ML estimates for possibly hypothetical materials:

A (100) slab of TlK2PdF5 (P4/mbm) (from the bulk band edges) was studied in ML-r²SCAN, where its IP equals 5.23 eV. Within ML-HSE, a (01-12) slab of B2O3 (R-3c) (from the bulk band edges) is found to have an IP of 8.98 eV. A (301) slab of Ca3Ni2O4Cl2 (I4/mmm) (from the bulk band edges) was studied in ML-HSE, where its IP equals 5.35 eV. Within ML-r²SCAN, a (1-10) slab of Zn2P2S6 (P-1) (from the bulk band edges) is found to have an IP of 6.39 eV. Within ML-HSE, the (10-11) surface of PuO(CO3) (P63/mmc) (from the bulk band edges) is found to have an IP of 7.50 eV. A (301) slab of Sc3NS3 (P42/mnm) (from the bulk band edges) was studied in ML-HSE, where its IP equals 5.80 eV. Within ML-HSE, a (100) slab of BaCaZnAsP (Cmc21) (from the bulk band edges) is found to have an IP of 3.77 eV. A (110) slab of Cs2PtCl6 (Fm-3m) (from the bulk band edges) was studied in ML-r2SCAN+rVV10, where its IP equals 7.36 eV. A (10-110) slab of ordered Ba0.2Ca0.8O (R-3m) (from the bulk band edges) was studied in ML-r²SCAN, where its IP equals 3.79 eV. A (001) slab of KMg5InO7 (P2/m) (from the bulk band edges) was studied in ML-r2SCAN+rVV10, where its IP equals 2.08 eV. A (110) slab of Sr2Ba2P2O (I4/mmm) (from the bulk band edges) was studied in ML-HSE, where its IP equals 2.23 eV. Within ML-r2SCAN+U, the (110) surface of Cu3Be2O5 (Pmmm) (from the bulk band edges) is found to have an IP of 5.79 eV. A (001) slab of SbCoSe3 (C2/m) (from the bulk band edges) was studied in ML-HSE, where its IP equals 5.25 eV. Within ML-r²SCAN, a (102) slab of LiCd2GaTe4 (I-42m) (from the bulk band edges) is found to have an IP of 5.59 eV. Within ML-r²SCAN, a (001) slab of CdSiP2 (Pca21) (from the bulk band edges) is found to have an IP of 5.65 eV. A (111) slab of W3Se5S (Cmc21) (from the bulk band edges) was studied in ML-HSE, where its IP equals 5.20 eV. A (210) slab of CaS (Fm-3m) (from the bulk band edges) was studied in ML-r2SCAN+rVV10, where its IP equals 5.13 eV. A (0001) slab of Na3Li6GaAs4 (R-3) (from the bulk band edges) was studied in ML-HSE, where its IP equals 3.17 eV. The (21-32) surface of Bi4SiTe7 (P-3m1) (from the bulk band edges) was studied in ML-r2SCAN+rVV10, where its IP equals 4.82 eV. A (0001) slab of RbScTe2 (R-3m) (from the bulk band edges) was studied in ML-r2SCAN+rVV10, where its IP equals 1.72 eV. Within ML-HSE, a (201) slab of Cd3SiP2S2 (P-4m2) (from the bulk band edges) is found to have an IP of 5.99 eV. Within ML-r2SCAN+U, a (10-11) slab of Ca2Sn3O8 (R-3m) (from the bulk band edges) is found to have an IP of 6.79 eV. Within ML-r²SCAN, a (102) slab of BeGa2SiN4 (I-42m) (from the bulk band edges) is found to have an IP of 6.53 eV. Within ML-HSE, a (112) slab of La2SbH3 (P4/nmm) (from the bulk band edges) is found to have an IP of 3.28 eV.